Surrogate-model predictions

Crystal  Space group  Case  Theory  Binding energy Eb (positive if bound) for (Nb_Si–O_i)^{0} formed from Nb_Si^{+1} + O_i^{-1} [eV]
alpha-quartz SiO2  P3221  Nb on Si's site next to interstitial O  ML-predicted DFT-HSE06  2.51